1. interface between crystalline Sc3Zr and amorphous HfO2: ML-r²SCAN (remark: a learned potential made the glass) rigid work of separation 4.4 J/m2
2. Co3W on amorphous Al2O3: ML-r²SCAN (remark: a learned potential made the glass) rigid work of separation 1.8 J/m2
3. interface between crystalline W3Ru and amorphous ZrO2: ML-r²SCAN (remark: a learned potential made the glass) rigid work of separation 3.1 J/m2
4. interface between CdHf and amorphous SiO2: ML-r²SCAN (remark: a learned potential made the glass) rigid work of separation 0.6 J/m2
5. interface between Al3Pd and amorphous HfSiO4, interfacial oxygen 7 nm⁻²: ML-r²SCAN (remark: a learned potential made the glass) rigid work of separation 2.2 J/m2
6. interface between CuRe and amorphous HfO2: ML-r²SCAN (remark: a learned potential made the glass) rigid work of separation 1.6 J/m2
7. interface between crystalline Co and amorphous HfO2, interfacial oxygen 7 nm⁻²: ML-r²SCAN (remark: a learned potential made the glass) rigid work of separation 2.3 J/m2
8. crystalline HfYN2 on amorphous HfO2: ML-r²SCAN (remark: a learned potential made the glass) rigid work of separation 2.5 J/m2
9. interface between LuRu and amorphous Al2O3: ML-r²SCAN (remark: a learned potential made the glass) rigid work of separation 3.0 J/m2
10. interface between Pd3Cr and amorphous SiO2: ML-r²SCAN (remark: a learned potential made the glass) rigid work of separation 0.5 J/m2
11. interface between Mo3Ni and amorphous Al2O3: ML-r²SCAN (remark: a learned potential made the glass) rigid work of separation 2.1 J/m2
12. interface between Pt3Ge and amorphous Al2O3: ML-r²SCAN (remark: a learned potential made the glass) rigid work of separation 1.0 J/m2